Estimated by a model fitted to DFT

| compound | symmetry | case | method | migration barrier [eV] |
|---|---|---|---|---|
| tetragonal ZrO$_{2}$ | - | antimony hopping between interstitial positions, 3+ charge state | surrogate DFT (r2SCAN) | 1.83 |
| wurtzite ZnO | - | tellurium hopping between interstitial positions, 2+ charge state | estimated hybrid DFT (HSE06) | 0.9 |
| diamond-cubic Ge | - | antimony hopping between interstitial positions, 1+ charge state | ML-predicted DFT (r2SCAN) | 0.91 |
| CoSi2 | Fm-3m | Sr migration by the vacancy mechanism, fluorite-type, on Co's site, paired with a vacancy of Co | surrogate DFT (r2SCAN) | 3.02 |